Machine-learning estimates, not calculations

MgCu2-type HfMo2 (100)/cubic TiN (100) interface / ML-r2SCAN+rVV10 / W_sep 2.71 J/m²
hexagonal MgTe (10-10)/rhombohedral NaHoS2 (10-11) interface / ML-r2SCAN+rVV10 / W_sep 0.54 J/m²
P212121 As2O5(101) on I41/a SrAu2O4(110) / ML-r2SCAN+rVV10 / W_sep 1.45 J/m²
orthorhombic PtSi (011)/face-centered cubic Al (110) interface / ML-r2SCAN+rVV10 / W_sep 2.14 J/m²
hexagonal Ta4AlC3 (0001)/TiSi2 (010) [Cmcm] interface / ML-r2SCAN+rVV10 / W_sep 4.39 J/m²
Fm-3m ErAs(100) on Fm-3m Ir(100) / ML-r2SCAN+rVV10 / W_sep 3.26 J/m²
tetragonal ZrH2 (101)/orthorhombic NiSi (111) interface / ML-r2SCAN+rVV10 / W_sep 2.81 J/m²
cubic TiC (100)/rhombohedral Sb2Te3 (0001) interface / ML-r2SCAN+rVV10 (remark: this method failed a lab check: work of separation) / W_sep 0.46 J/m²
R-3c LaAlO3(11-20) on Fm-3m CaF2(110) / ML-r2SCAN+rVV10 / W_sep 1.15 J/m²
hexagonal NbN (10-10)/monoclinic Ba2Bi2O5 (100) interface / ML-r2SCAN+rVV10 (remark: this method failed a lab check: work of separation) / W_sep 1.17 J/m²
tetragonal CuAlS2 (110)/cubic InAs (110) interface / ML-r2SCAN+rVV10 / W_sep 0.49 J/m²
cubic ScAl3 (100)/orthorhombic CaNb2O4 (100) interface / ML-r2SCAN+rVV10 (remark: this method failed a lab check: work of separation) / W_sep 1.48 J/m²
cubic NbO (100)/cubic InSb (100) interface / ML-r2SCAN+rVV10 (remark: this method failed a lab check: work of separation) / W_sep 2.03 J/m²
cubic YB12 (110)/B1 NdSb (100) interface / ML-r2SCAN+rVV10 / W_sep 1.91 J/m²
I41/amd Mo2N(100) on Cmc21 MoP2(111) / ML-r2SCAN+rVV10 / W_sep 3.1 J/m²
cubic Laves phase LuIr2 (100)/cubic perovskite RbGeI3 (100) interface / ML-r2SCAN+rVV10 (remark: this method failed a lab check: work of separation) / W_sep 1.77 J/m²